Estimated by a model fitted to DFT

Compound, Case, Theory, Long-range migration barrier [eV]
monoclinic HfO2, Se_O–V_O complex with charge +2, ML-predicted r2SCAN, 2.69